Rough figures, taken from calculations and perturbed at random.

Our approximate HSE06 with spin–orbit coupling estimate of the hole barrier from the first layer into the second for the interface of Ga₀.₆₂₅Al₀.₃₇₅Sb with Ga₀.₉₃₇₅In₀.₀₆₂₅Sb, strained to InAs (001) is about -0.10 eV.
Using approximate r²SCAN+rVV10 with HSE06 band edges, we find that the conduction offset (film less substrate) for cubic GaP(100)/tetragonal BaTe₃(001) is about 1.1 eV.
For the tin–nitrogen complex (Sn(Hf)–Nᵢ) in monoclinic hafnia (remark: N_i can rearrange into a lower defect), the binding energy (positive if they attract) (between neutral defects) at the approximate HSE06 level of theory is about 0.2 eV.
Going by approximate HSE06, the top of the highest hop in which the guest moves for migration of the Ti(Sc)–v(Sc) pair in scandia (Sc₂O₃) (Ia3̄, bixbyite, -2 charge state) should be about 2.5 eV.
Note that the approximate HSE06 segregation energy (from the interior of GaN) for S_N at the AlN/GaN(0001) interface (2.85 x 10^14 cm^-2) is 0.1 eV.
The approximate r²SCAN prediction for the segregation energy at the deepest site of Hg dissolved in W at 750 K is about -2.32 eV.
System: the fluorine–vacancy complex (FO–VO) in wurtzite zinc(II) oxide (P6₃mc); functional: approximate HSE06; metastable transition level above valence band (+3/+2): about 1.78 eV.
The segregation energy (from the interior of Si) obtained with approximate r²SCAN for Sn in place of Ge or Si at the interface of Ge on Si(111) (1.95×10¹⁴ per cm²) is -0.07 eV.
With approximate HSE06, the binding energy (positive if they attract) (between neutral defects) for the carbon–fluorine complex (CO–FO) in bixbyite indium(III) oxide is about 0.00 eV.
